Properties predicted by machine learning for known or invented materials (not first-principles results)

Ge14H12N2O4SLi [P-1] by ML-r²SCAN+rVV10 shifted to the HSE06 gap -> onset of direct absorption at 1 per μm 2.3 eV
Ba2ZnMnO2Te2 [P3m1] by ML-r²SCAN+rVV10 shifted to the HSE06 gap -> onset of direct absorption at 1 per μm 2.9 eV
SiOTe [I212121] by ML-r²SCAN shifted to the HSE06 gap -> onset of direct absorption at 1 per μm 2.6 eV
Al5O6(GaO3) [Cmc21] by ML-r²SCAN shifted to the HSE06 gap -> onset of direct absorption at 1 per μm 6.4 eV
MgGe(VO4)2 [C2/m] by ML-r²SCAN shifted to the HSE06 gap -> onset of direct absorption at 1 per μm 4.6 eV
FeP2O4 [P42/mbc] by ML-r²SCAN+U shifted to the HSE06 gap -> onset of direct absorption at 1 per μm 3.7 eV
Cu2H6Au3C5S4 [C2/m] by ML-r²SCAN+rVV10 shifted to the HSE06 gap -> onset of direct absorption at 1 per μm 1.4 eV
Li2ThTe3 [C2/m] by ML-r²SCAN+rVV10 shifted to the HSE06 gap -> onset of direct absorption at 1 per μm 2.4 eV
Tl4ZrS4 [P21/c] by ML-r²SCAN+rVV10 shifted to the HSE06 gap -> onset of direct absorption at 1 per μm 2.4 eV
Y2Re2O7 [Fd-3m] by ML-r²SCAN+U shifted to the HSE06 gap -> onset of direct absorption at 1 per μm 2.5 eV
Zn4SbSe2I [I-42m] by ML-r²SCAN shifted to the HSE06 gap with spin–orbit coupling -> onset of direct absorption at 1 per μm 1.8 eV
Na2LiAsS4 [I-4] by ML-r²SCAN shifted to the HSE06 gap -> onset of direct absorption at 1 per μm 3.5 eV
Ca4Ta2O9 [P-3c1] by ML-r²SCAN shifted to the HSE06 gap -> onset of direct absorption at 1 per μm 6.3 eV
Fr2NiH4 [I4/mmm] by ML-r²SCAN+rVV10 shifted to the HSE06 gap -> onset of direct absorption at 1 per μm 2.9 eV
CsYCrCl6 [C2] by ML-r²SCAN+U+rVV10 shifted to the HSE06 gap -> onset of direct absorption at 1 per μm 3.7 eV
SrMg2Si2O7 [P1] by ML-r²SCAN shifted to the HSE06 gap -> onset of direct absorption at 1 per μm 6.7 eV
Ba5Ta2O10 [Cmc21] by ML-r²SCAN shifted to the HSE06 gap -> onset of direct absorption at 1 per μm 4.9 eV
CaSe3 [P21212] by ML-r²SCAN+rVV10 shifted to the HSE06 gap -> onset of direct absorption at 1 per μm 1.5 eV
Mg2B3Se5 [Cm] by ML-r²SCAN shifted to the HSE06 gap -> onset of direct absorption at 1 per μm 3.1 eV
Rb2IrCl4F2 [C2/m] by ML-r²SCAN+rVV10 shifted to the HSE06 gap -> onset of direct absorption at 1 per μm 1.9 eV
Pb2Br3F [C2/m] by ML-r²SCAN shifted to the HSE06 gap with spin–orbit coupling -> onset of direct absorption at 1 per μm 3.5 eV
Ge(SeO3)2 [P21/c] by ML-r²SCAN shifted to the HSE06 gap -> onset of direct absorption at 1 per μm 6.2 eV
ordered In0.25Ga0.75Te [Pm] by ML-r²SCAN+rVV10 shifted to the HSE06 gap -> onset of direct absorption at 1 per μm 1.6 eV
K3RbSr2Cr4O16 [P-4m2] by ML-r²SCAN shifted to the HSE06 gap -> onset of direct absorption at 1 per μm 4.2 eV
CaBi2B4S10 [P-1] by ML-r²SCAN shifted to the HSE06 gap with spin–orbit coupling -> onset of direct absorption at 1 per μm 2.2 eV
Sr2Sc2O2S3 [C2/m] by ML-r²SCAN shifted to the HSE06 gap with spin–orbit coupling -> onset of direct absorption at 1 per μm 3.6 eV
Hg4O2SCl2 [C2/m] by ML-r²SCAN+rVV10 shifted to the HSE06 gap -> onset of direct absorption at 1 per μm 2.7 eV
SiTe2C4O14 [Pc] by ML-r²SCAN shifted to the HSE06 gap -> onset of direct absorption at 1 per μm 5.0 eV
RbMnICl6 [Cm] by ML-r²SCAN+U+rVV10 shifted to the HSE06 gap -> onset of direct absorption at 1 per μm 1.2 eV
Sn8H12AlRbN8 [P21/c] by ML-r²SCAN+rVV10 shifted to the HSE06 gap -> onset of direct absorption at 1 per μm 2.7 eV
PtVSbS6 [P-1] by ML-r²SCAN+rVV10 shifted to the HSE06 gap -> onset of direct absorption at 1 per μm 1.3 eV
Sn2TeO6 [C2/m] by ML-r²SCAN+rVV10 shifted to the HSE06 gap -> onset of direct absorption at 1 per μm 3.0 eV